Surrogate-model predictions

Formula  Space group  Case  Functional  Result
4H-SiC  -  magnesium atom occupying a silicon site next to a nitrogen atom at an interstitial site  estimated HSE06  neutral-state association energy 2.4 eV
monoclinic HfO2  P21/c  Fe substituting for Hf directly beside an interstitial K atom  ML-HSE06  binding energy (positive if they attract) (Fe_Hf(0) + K_i(+1) → Fe_Hf–K_i(+1)) 0.45 eV
wurtzite aluminium nitride  P6$_3$mc  complex of vanadium at an interstitial site and Ni at an interstitial site  ML-predicted HSE06  association energy (($\mathrm{Ni_{i}}$–$\mathrm{vanadium_{i}}$)′ from $\mathrm{Ni_{i}}^{×}$ + $\mathrm{vanadium_{i}}$′, positive = bound) 1 eV
wurtzite GaN  -  La on Ga's site next to O on N's site  ML-predicted HSE06  binding energy at E_F = the conduction band's bottom 0.56 eV
wurtzite BeO  P63mc  first-neighbour pair formed by the Ga_O substitutional defect and a single H interstitial  ML-estimated HSE06  complex binding energy, Ga_O(+3) + H_i(+1) → Ga_O–H_i(+4) -0.93 eV
wurtzite ZnO  -  one Cr atom in an interstitial position paired with the Cl_O substitutional defect at nearest-neighbour distance  surrogate HSE06  binding energy (positive if they attract) (Cl_O(+1) + Cr_i(0) → Cl_O–Cr_i(+1)) -0.08 eV
diamond-cubic Ge  Fd-3m  Ag_Ge substitution paired with N at a Ge site  ML-predicted HSE06  energy gain upon Ag_Ge(-1) + N_Ge(-1) → Ag_Ge–N_Ge(-2) 1.3 eV
hafnon, HfSiO4  -  substitutional Ni on the Hf site and a single In atom replacing Hf side by side  ML-estimated HSE06  binding energy associated with In_Hf(-1) + Ni_Hf(0) → In_Hf–Ni_Hf(-1) 0.13 eV
tetragonal SrTiO3  -  substitutional Al on the Ti site as a nearest neighbour of the Be interstitial  surrogate HSE06  binding energy (positive if they attract) (between neutral defects) 3.27 eV
β-Ga2O3  C2/m  C-on-O substitution adjacent to interstitial O  ML-predicted HSE06  reaction energy gain for C_O(0) + O_i(-2) → C_O–O_i(-2) 1.03 eV
monoclinic ZrO2  -  Te_O substitutional defect with one Co atom in an interstitial position as its nearest neighbour  ML-estimated HSE06  pair binding energy (Te_O(+1) + Co_i(+2) → Te_O–Co_i(+3)) 0.24 eV
β-Si3N4  -  Ge on Si's site next to Y on Si's site  ML-HSE06  binding energy of the pair in charge state -3 -0.58 eV
bixbyite In2O3  -  P on In's site next to W on In's site  ML-estimated HSE06  reaction energy gain for P_In(0) + W_In(+3) → P_In–W_In(+3) 0.88 eV
C  Fd-3m  Mg replacing a C atom beside a Cd atom occupying a C site  ML-HSE06  pair binding energy at total charge 0 7.64 eV
HfZrO4  Pc  Ca at a site normally held by Zr paired with Si substituting for Hf at nearest-neighbour distance, an ordered alloy  ML-predicted HSE06  charge-conserving binding energy for Ca_Zr(0) + Si_Hf(0) → Ca_Zr–Si_Hf(0) 1.27 eV
silicon  -  Pd on Si's site next to interstitial Li  surrogate HSE06  charge-conserving binding energy for Pd_Si(-1) + Li_i(+1) → Pd_Si–Li_i(0) 0.68 eV